Estimates, from a fitted model

For each compound: ML-estimated Debye temperature [K]; ML-estimated volume modulus [GPa]
Cr0.75Ru0.25: 492 222
CeCu5Pd: 276 113
AlTe2I: 138 17.3
La3Ni2B1.9Tl0.1N2.9: 316 134
W7Nb3: 354 270
Co0.5Cu0.5: 386 155
HfPb: 169 97
SrAsIn [P-6m2]: 218 42.3
Gd3Pb5: 153 54
YCrGe2: 302 96
LaNb6Sn6: 340 117
BaSb2Sn: 184 38.0
EuRu2Ge2: 263 92
Ba0.54Sr0.46Pb3: 128 35.1
Cd1.17Cu12.83P7: 296 110
Bi2CS: 152 37.2
AgBi2Pd: 155 75
TaTiZr: 183 113
Cu0.8Ag0.2: 300 132
Yb3(B3Ru4)2 [Fmmm]: 352 220
Fe6TeO12: 569 207
SrAl0.44Ga0.56Ge: 281 51
YCoAsO: 360 109
TaPdTe4.85Si0.15: 160 37.6
CeZnNiB: 306 105
Hf0.9Y0.1O1.943: 455 192
Pb0.9Bi1.1Pd: 152 68
KReGe: 195 36.2